# Output of a DFT surrogate for known or invented materials

ML-HSE06+SOC predicts that GaAs0.5625Sb0.4375/GaAs on InP(001) (remark: this method failed a lab check) has a conduction band offset ΔE_c (positive if lower in GaAs0.5625Sb0.4375) of -0.19 eV.
ML-r2SCAN+rVV10 gives a (11-2) slab of monoclinic thallium iodide (TlI4) (#14) a specific surface energy of 0.18 J m-2.
ML-r2SCAN+D3 gives a-As20Ge17Si17Se46 (remark: a learned potential made the glass) a predicted bandgap energy with band tails omitted of 1.66 eV.
ML-r2SCAN on a learned potential's paths predicts that O vacancy (V_{O}) diffusion in monoclinic aluminum gallium oxide (Al7GaO12) (#15) (ion charge: -2, path: the easiest) has a migration barrier of 1.72 eV.
ML-r2SCAN+D4 gives a (10-11) slab of trigonal Fe3Mg2B6C (#143) a vacuum work function of 4.12 eV.
ML-r2SCAN+rVV10 gives amorphous 84.4SiO2–10.4P2O5–5.2Al2O3 (mol%) (remark: a learned potential made the glass) a dens. of 2.28 g/cm^3.
ML-HSE06+SOC gives AlAsSb (87.5% Sb)/In0.75Al0.25As0.5625Sb0.4375 on a (001) Al0.125Ga0.875Sb substrate (remark: this method failed a lab check) a conduction band offset ΔE_c (positive if lower in AlAs0.125Sb0.875) of -0.83 eV.
ML-r2SCAN+rVV10 with HSE06 band edges gives P21/m HfSe3(101) on F-43m BeS(111)B, fit 2 a valence band offset ΔE_v (positive if lower in BeS) of 1.00 eV.